Task: estimate the ML-r²SCAN+rVV10 result for Bi2CuRhBa in P21/m, no. 11.
Answer: imaginary dielectric function ε_2 (interband only) at 5 eV 8.5

Task: estimate the ML-DFT (r2SCAN) result for CoSi4AgGe4Ru2Pt2 in C2, no. 5.
Answer: imaginary dielectric function ε_2 (interband only) at 2 eV 18.2

Q: What does ML-DFT (r2SCAN) give for Hf4Th2Te3N6 in P-3m1?
A: The predicted dE_g^dir/d ln V is 0.28 eV.

Task: estimate the ML-hybrid DFT (HSE06) result for YBiO2S in P21/m.
Answer: predicted direct gap E_g,dir with spin-orbit coupling included 3.32 eV

Task: estimate the ML-DFT (r2SCAN) result for half-Heusler InLiSi.
Answer: absolute value of the hydrostatic piezoelectric charge coefficient 0.00 pC/N

Q: What does ML-DFT (r2SCAN) give for the (10-1) surface of TaBiCa2O6 in P21/m, no. 11 (from the bulk band edges)?
A: The electron affinity is 2.30 eV.

Q: What does ML-DFT (PBEsol) give for Y2Hf3Mg3In10Pd10Au2 in P4mm?
A: The elastic modulus is 106 GPa.

Q: What does ML-r²SCAN+U give for Co2PO4Cl in P21/m, no. 11?
A: The vibrational free energy at 298 K is 47 meV per atom.